Estimated by a model fitted to DFT

At the ML-estimated HSE06 level, Ni replacing a Zr atom next to Ta on the Zr site in monoclinic ZrO2 (remark: shallow levels aren't counted) shows a E_C − ε(0/-1) of 3.74 eV.
According to ML-estimated HSE06, Ba on Ga's site next to Zn on Ga's site in β-Ga2O3 (remark: shallow levels aren't counted) has a +1/0 transition level relative to the CBM (downward) of 3.4 eV.
At the ML-predicted HSE06 level, Li substituting for Ga next to a vacancy left by a missing P atom in zinc-blende GaP (remark: shallow levels aren't counted) shows a -2/-3 level below the conduction band minimum of 0.24 eV.
At the ML-predicted HSE06 level, Sr at a site normally held by Al paired with one Mg atom in place of a host Al atom at nearest-neighbour distance in wurtzite AlN (remark: shallow levels aren't counted) shows an energy of the 0/-1 transition below the conduction band bottom of 4.42 eV.
At the ML-HSE06 level, a single Fe atom replacing Al and Si occupying one Al site side by side in corundum (Al2O3) (remark: shallow levels aren't counted) shows a transition level below conduction band (+1/0) of 4.39 eV.
At the surrogate HSE06 level, the Mn_Hf-Sn_Hf pair in ferroelectric orthorhombic HfO2 (remark: shallow levels aren't counted) shows a CBM-referenced depth of ε(+2/+1) of 5.39 eV.
According to ML-HSE, interstitial vanadium neighboring a substitutional platinum dopant in diamond cubic Si (remark: shallow levels aren't counted) has a transition level below conduction band (+2/+1) of 1.1 eV.
According to estimated HSE06, an interstitial C atom in the first coordination shell of a single Cu atom replacing Ga in zinc-blende GaAs (remark: shallow levels aren't counted) has a ε(0/-1) measured down from the conduction band edge of 0.57 eV.
According to surrogate HSE06, Ga on the Si sublattice directly beside the Ag_Si substitutional defect in zinc-blende SiGe (F-43m) (an ordered alloy) (remark: shallow levels aren't counted) has a transition level below conduction band (-1/-2) of 0.42 eV.
At the ML-HSE06 level, the P_O-V_O pair in MgO (Fm-3m) (remark: shallow levels aren't counted) shows a CBM-referenced depth of ε(+2/+1) of 4.52 eV.
According to ML-HSE06, one Cl atom in place of a host N atom and P substituting for Si side by side in sinoite (Si2N2O) (remark: shallow levels aren't counted) has a +1/-1 transition level relative to the CBM (downward) of 2.21 eV.
According to ML-predicted HSE06, the Cl-on-O substitution with the Na interstitial as its nearest neighbour in hexagonal La2O3 (remark: shallow levels aren't counted) has a +2/+1 transition level relative to the CBM (downward) of 0.46 eV.
According to ML-HSE06, Be on Si's site next to C on O's site in α-quartz SiO2 (remark: shallow levels aren't counted) has a depth of the +1/0 level below the CBM of 4.68 eV.
According to surrogate HSE06, Ca replacing a Si atom next to a Mn interstitial in 4H-SiC (P63mc) (remark: shallow levels aren't counted) has a transition level below conduction band (+1/0) of 1.85 eV.
According to surrogate HSE06, W on Ti's site next to Zr on Ti's site in rutile TiO2 (P42/mnm) (remark: shallow levels aren't counted) has a ε(0/-1) measured down from the conduction band edge of 0.05 eV.
At the ML-predicted HSE06 level, the Hf_Ga substitutional defect paired with the Na-on-Ga substitution at nearest-neighbour distance in wurtzite GaN (remark: shallow levels aren't counted) shows a 0/-1 thermodynamic level below the CBM of 2.49 eV.
At the surrogate HSE06 level, P occupying one O site paired with one Y atom in place of a host Ge atom at nearest-neighbour distance in tetragonal GeO2 (remark: shallow levels aren't counted) shows a E_C − ε(+6/+4) of 3.23 eV.